compound; space group; system; functional; remark; result
a-As–Se–S (13 at.% As, 75 at.% Se and 12 at.% S); -; -; an ML model of a learned potential; -; density 3.88 g cm⁻³
lithium niobite (LiNbO2); -; F dopant on an O site; ML-r²SCAN with HSE06 band edges; further charges may be stable; (0/−) thermodynamic transition level above the valence band edge 1.57 eV
rhombohedral Y2MgGeO6; R3; Tl dopant on a Mg site, Δμ at the growth limit of lowest defect ΔH_f; ML-r²SCAN with HSE06 band edges; further charges may be stable; E_form (E_F at midgap) 1.34 eV
monoclinic ZrTi2NiAg2SnAs2; Pm; -; ML-DFT-r2SCAN; -; formation energy -0.54 eV atom⁻¹
cubic LiAgSb (110); F-43m; -; ML-DFT-r2SCAN; -; surface energy γ 0.58 J m⁻²
tetragonal SrFe3Zn2 (101); I41/acd; -; ML-DFT-r2SCAN; -; surface energy γ 1.15 J m⁻²
tetragonal MgHgCd2S4; I-42m; Ni in an interstitial position, Δμ at the growth limit of lowest defect ΔH_f; ML-r²SCAN+rVV10 with HSE06 band edges; further charges may be stable; E_form (E_F at midgap) 1.44 eV
tetragonal Mg3Ti2O7 (001); I4/mmm; from the bulk band edges; ML-r²SCAN+U; -; E_vac − E_VBM 5.87 eV
rhombohedral La4BNCl2; R-3m; -; ML-DFT-r2SCAN; -; estimated band gap 0.00 eV
trigonal Li2PdC2 (10-10); P-3m1; -; ML-DFT-r2SCAN; -; surface energy γ 0.36 J m⁻²
Co(0001) on C-ended Ti3AlC(001) (antiperovskite structure); -; -; ML-r²SCAN+rVV10; this method failed a lab check; interface separation energy 3.85 J m⁻²
Mn2CrGa9Ge2S18; P21/c; at 300 K; ML-DFT-r2SCAN; -; lattice thermal conductivity κ_pure of isotopically pure material 3.5 W m-1 K-1
GaTe monolayer contacted by TiN(100); -; -; ML-r²SCAN+rVV10; -; energy per unit area to separate the interface into unrelaxed slabs 0.53 J m⁻²
amorphous tellurium hafnium oxide (Te0.77Hf0.23O2); -; -; ML-r²SCAN+rVV10; a learned potential made the glass; energy of formation from the elements -1.68 eV atom⁻¹
Ni2AlRh; I4/mmm; -; ML-DFT-r2SCAN; -; elastic shear modulus 85 GPa
MoS2 monolayer contacted by WSi2(110); -; -; ML-r²SCAN+rVV10; -; energy per unit area to separate the interface into unrelaxed slabs 0.95 J m⁻²
AuHf on amorphous ZrO2; -; -; ML-DFT-r2SCAN; "a learned potential made the glass; this method failed a lab check"; WF_eff 3.73 eV
a-AlYSiScOx (Al:Y:Si:Sc = 36:34:24:6); -; -; ML-DFT-HSE06; a learned potential made the glass; estimated band gap (tail states included) 5.53 eV
tetragonal CaAl2Ge2 (116); I4/mmm; -; ML-DFT-r2SCAN; -; E_vac − E_F 3.79 eV
HfRu on GaAs(110); -; -; ML-DFT-r2SCAN; -; interfacial energy per unit area (γ_int) 1.04 J m⁻²
amorphous Te45Zr31Cu24 oxide; -; -; ML-DFT-r2SCAN; a learned potential made the glass; total dielectric constant (electronic + ionic) 17.6
a-Al–Sb–Se (43 at.% Al, 20 at.% Sb and 37 at.% Se); -; -; ML-r²SCAN+rVV10; a learned potential made the glass; density 4.30 g cm⁻³
hexagonal Ta5Ga4 (10-12); P63/mcm; -; ML-DFT-r2SCAN; -; surface energy γ 2.30 J m⁻²
orthorhombic InHCl2; Pnma; -; ML-r²SCAN+rVV10, quasi-harmonic to first order; -; mean linear thermal expansion coefficient at room temperature from r2SCAN 31.7 10⁻⁶/K
Na2CdSiSe4; Pc; Tm on Cd's site; ML-DFT-HSE06; "further charges may be stable; 4f levels left out"; (+/0) thermodynamic transition level above the valence band edge 2.67 eV
Ti2V4Ru2Pt2Pb; P4/mmm; (101) surface; ML-DFT-r2SCAN; -; E_vac − E_F 4.02 eV
BiIrSe4 bilayer; -; -; ML-r²SCAN+rVV10; this method failed a lab check; separation energy per unit area 0.425 J m⁻²
orthorhombic Hf24MnGe15; Imm2; -; ML-DFT-r2SCAN; -; formation energy -0.70 eV atom⁻¹
amorphous Ge38Si29Mg18Ga15 oxide; -; -; ML-r²SCAN+rVV10; a learned potential made the glass; energy of formation from the elements -2.31 eV atom⁻¹
Mo2N on AlGaN2(0001); -; -; ML-DFT-r2SCAN; -; interfacial energy per unit area (γ_int) 1.25 J m⁻²
RuTaO4; Cmmm; neutral O vacancy, O-rich; ML-DFT-r2SCAN; -; E_f 4.59 eV
monoclinic AuRhAl11; C2/m; -; ML-DFT-r2SCAN; -; estimated band gap 0.00 eV